# Properties predicted by machine learning

Task: estimate the ML-r2SCAN+U result for Ca2GePdO6 (P21/c).
Answer: estimated smallest direct band-gap energy E_g,dir 1.19 eV